Approximate values: calculated results with some random noise added.

Q: What is the approximate HSE06 hybrid DFT energy relative to the main interface site (in place of Ga, in the first atomic layer of GaAs) for a substitutional In impurity (Al or Ga site) at the Al₀.₂₅Ga₀.₇₅As/GaAs(001) interface (sheet concentration of 1.56×10¹⁴ atoms/cm²)? A: 0.0 eV.
Q: What is the approximate HSE06 hybrid DFT transition level above valence band (+1/0) for an indium atom occupying a gallium lattice site next to a vacant nitrogen site in gallium nitride (GaN)? A: about 2.54 eV.
In the case of Fm-3m LaN(100) on Fd-3m C(100), the conduction offset (film less substrate) from approximate r2SCAN+rVV10 with HSE06 band edges is -4.59 eV.
Entry for chlorine hopping between interstitial positions in gallium oxide (Ga₂O₃) (C2/m, No. 12, β-phase, q = -1): approximate r2SCAN meta-GGA migration barrier (along [0 1 0]) = about 0.7 eV.
The approximate HSE06 hybrid DFT number for the migration barrier (in all three dimensions) of Ru migration by the interstitial mechanism in AlAs (F-43m, zinc-blende, charge +2) (remark: At the highest saddle the closed shell isn't the lowest electronic state; If the spin changes on the way, to 2 unpaired electrons, the barrier in r2SCAN in the smaller cell could be as low as 2.23 eV; If the spin changes on the way, to 4 unpaired electrons, the barrier in r2SCAN could be as low as 2.14 eV; If the spin changes on the way, to 4 unpaired electrons, the barrier in HSE06 could be as low as 2.14 eV) is 2.13 eV.
Q: What is the approximate r2SCAN meta-GGA segregation energy at the deepest site for Br dissolved in Ru at 500 K? A: about -1.76 eV.
The entry for BiOCl on GaSe records the approximate r2SCAN+rVV10 with HSE06 band edges electron barrier from the lower sheet into the upper as -1.06 eV.
The approximate r2SCAN (VASP, relaxed) prediction for the segregation energy from the bulk of Se for Ge in the film (site 11, with 4 Ti as neighbours) at a contact of amorphous Ti0.50(Si,Ge)0.50 on Si0.5Ge0.5, wide sample 9 is about -2.87 eV.
Going by approximate HSE06 hybrid DFT, the metastable transition level below conduction band (+4/+3) for a carbon atom occupying an oxygen lattice site next to a vacant oxygen site in monoclinic zirconia should be about 2.81 eV.
Checked the approximate HSE06 hybrid DFT migration barrier (along [0 0 1]) for hafnium-vacancy-assisted migration of hafnium-site zirconium in hafnium oxide (HfO₂) (P2₁/c, No. 14, monoclinic, q = -4) and got about 3.70 eV.
The approximate r2SCAN meta-GGA number for the unrelaxed work of separation of crystalline HfC on top of Al₂O₃, with 7 O/nm² at the interface (remark: a learned potential made the glass) is about 1.70 J/m².
For a fluorine atom occupying an oxygen lattice site next to a vacant silicon site in alpha-quartz silica (remark: F_O–v_Si(-3) may not be converged), the transition level above valence band (-2/-3) expected from approximate r2SCAN meta-GGA is 4.3 eV.
Modelling a scandium atom occupying a hafnium lattice site next to a scandium atom occupying a hafnium lattice site in HZO (HfZrO₄) (Pc, No. 7, ordered alloy) with approximate HSE06 hybrid DFT, one finds that the binding energy (positive if they attract) (between neutral defects) is about 0.94 eV.
Going by approximate r2SCAN meta-GGA, the migration barrier (in all three dimensions) for bromine hopping between interstitial positions in beryllium oxide (BeO) (P6₃mc, No. 186, wurtzite, q = -1) should be about 2.8 eV.
For Hf on La's site next to a vacancy of La in hexagonal La2O3 (P-3m1), the approximate HSE06 hybrid DFT transition level below conduction band (+1/0) is about 5.0 eV.
